Approximate values: calculated results with some random noise added.

Using approximate r2SCAN, we find that the 3D migration energy E_m (upper bound) for hydrogen diffusing interstitially in θ-Al2O3 (C2/m, monoclinic, singly positive) is 1.7 eV.
Going by approximate r2SCAN+rVV10 with HSE06 band edges, the conduction band step from the bottom layer to the top layer for a WSTe/GaSe van der Waals heterostructure should be about 0.6 eV.
With approximate r2SCAN, the work of separation W_sep without relaxation for Al3Pt deposited on a-Al2O3 (remark: a learned potential made the glass) is about 2.22 J m-2.
[approximate r2SCAN] The (0 0 1) in-plane migration barrier for nickel diffusing interstitially in wurtzite AlN (P6_3mc, hexagonal, doubly positive, unpaired electrons: 2) is about 1.67 eV.
For a system consisting of Ga on Zr's site next to Nb on Zr's site in monoclinic ZrO2 (P21/c), the approximate r2SCAN (1−/2−) charge transition level above the VBM is 3.92 eV.
At the approximate HSE06 level, the binding energy of the complex (energy cost of separating the pair) for neutral defects for a hydrogen–aluminum defect pair (H(i)–Al(Ga)) in InGaZnO4 (P2/m, monoclinic, alloy with ordered site occupancy) is about 0.0 eV.
Within the approximate r2SCAN approximation, the E_m (3D) for nickel diffusing interstitially in bixbyite Sc2O3 (Ia-3, cubic, net charge 0) takes the value 0.98 eV.
Based on approximate r2SCAN, the E_form(vacancy) for vacancy-mediated ruthenium diffusion on the silver sublattice in fcc Ag (Fm-3m, cubic) is estimated at 0.99 eV.
Question: For the interface between PdCu and AlAs (001) (remark: this method failed its lab check), what is the Schottky barrier Φ_n in approximate r2SCAN with HSE06 band edges? Answer: about 1.26 eV.
For MoSe2 (0001) on top of CuGaO2 (11-20), we find the approximate r2SCAN+rVV10 ideal work of separation (W_sep) to be about 0.60 J m-2.
In the approximate r2SCAN+rVV10 with HSE06 band edges description of the SrZnO2 (001)/BaGeO3 (001) heterojunction, the valence band step from the substrate to the film is 1.35 eV.
For a vacancy of Mg next to a vacancy of Mg in MgO (Fm-3m) (remark: v_Mg–v_Mg(0) can rearrange into a lower defect; the host may rearrange around v_Mg–v_Mg(0)), approximate HSE06 gives the metastable (0/1−) charge transition level below the CBM as 5.71 eV.
For a Σ5(210) grain boundary in Cu with S for its tight atom, in a 2-fold cell, we find the approximate r2SCAN (VASP, on a learned potential's structure, coarse mesh) per-defect segregation energy to be about -1.2 eV.
The entry for the Al0.25Ga0.75N/GaN(0001) heterojunction with an interfacial Se_N defect (2.85×10¹⁴ cm⁻²) records the approximate HSE06 E(solute at interface) − E(solute in bulk Al0.25Ga0.75N) as about -0.06 eV.
If approximate r2SCAN is used for Ir solute in hcp Co at 750 K, the resulting lowest site segregation energy ΔE_seg is -0.22 eV.
[approximate dielectric-dependent hybrid + spin-orbit coupling] The conduction band step from the first layer to the second layer for a SrZr0.25Ti0.75O3/AgNb0.5Sb0.5O3 heterostructure, (001) orientation, at the in-plane lattice constant of AgNb0.5Sb0.5O3 (remark: this method failed a lab check: barrier for electrons) is about 0.27 eV.
For a film of CoPt (100) on CeO2 (110) (remark: this method failed a lab check: a barrier's change between two metals on one substrate), we find the approximate r2SCAN+rVV10 with HSE06 band edges Schottky barrier Φ_n to be 0.8 eV.
